At the ML-r2SCAN level, RuB in C2/m shows an interband ε2 (2 eV) of 18.1.
At the ML-r2SCAN level, cubic PdTaCuIn in F4̄3m, cubic shows an interband ε2 (2 eV) of 15.8.
According to ML-r2SCAN, orthorhombic Sr₂Ca₃Th₅P₅O₅ in Amm2, orthorhombic has an interband ε2 (2 eV) of 2.44.
According to ML-r2SCAN, rhombohedral Sr₃Pd₂Ir₄ in R3̄c, rhombohedral has an interband ε2 (2 eV) of 21.9.
At the ML-r2SCAN level, NiGe8Te3 in P1 shows an interband ε2 (2 eV) of 23.9.
According to ML-r2SCAN, Ca18In8Ga3Ge6Pd24 in P-31m has an interband ε2 (2 eV) of 12.6.
According to ML-r2SCAN, trigonal Mg₆BeB₂ in P31m, trigonal has an interband ε2 (2 eV) of 15.0.
At the ML-r2SCAN level, cubic MgAg₄Bi in F4̄3m, cubic shows an interband ε2 (2 eV) of 23.8.
According to ML-r2SCAN, hexagonal Ru₆Al₂P in P6̄2m, hexagonal has an interband ε2 (2 eV) of 30.7.
According to ML-r2SCAN, cubic PdIrAl₂ in Fm3̄m, cubic has an interband ε2 (2 eV) of 7.5.
According to ML-r2SCAN, Ge3Rh2In3 in P-62m has an interband ε2 (2 eV) of 26.9.
According to ML-r²SCAN+rVV10, monoclinic Au₂Sb₂S₆ in C2/m, monoclinic has an interband ε2 (2 eV) of 5.32.
According to ML-r2SCAN, hexagonal Sc₂Sb₁₂P₇ in P6̄, hexagonal has an interband ε2 (2 eV) of 27.4.
According to ML-r2SCAN, orthorhombic Ca₂AuZn₄Ge₂ in Pmn2₁, orthorhombic has an interband ε2 (2 eV) of 22.5.
According to ML-r2SCAN, orthorhombic Ir₂AuZr₈ in Immm, orthorhombic has an interband ε2 (2 eV) of 23.4.
According to ML-r2SCAN, tetragonal ZrTi₁₀VSb₆Ir in I422, tetragonal has an interband ε2 (2 eV) of 17.5.
At the ML-r2SCAN level, orthorhombic Ca₂PdSi₃ in Fmmm, orthorhombic shows an interband ε2 (2 eV) of 11.2.
At the ML-r2SCAN level, rhombohedral MgNb₂As in R3m, rhombohedral shows an interband ε2 (2 eV) of 19.7.
At the ML-r2SCAN level, tetragonal TiMg₂ in P4/nmm, tetragonal shows an interband ε2 (2 eV) of 25.6.
At the ML-r2SCAN level, tetragonal Al₁₂In₁₀Ga₅Sn₁₈ in P4mm, tetragonal shows an interband ε2 (2 eV) of 26.1.
According to ML-r2SCAN, orthorhombic Sr₂PtZn in Amm2, orthorhombic has an interband ε2 (2 eV) of 10.2.
According to ML-r2SCAN, orthorhombic W₃Ir₄In in Pmmm, orthorhombic has an interband ε2 (2 eV) of 29.6.
At the ML-r2SCAN level, rhombohedral CaAg₇Bi₉P₂ in R3̄m, rhombohedral shows an interband ε2 (2 eV) of 25.0.
According to ML-r2SCAN, rhombohedral LaNi₂Sn in R3̄m, rhombohedral has an interband ε2 (2 eV) of 13.7.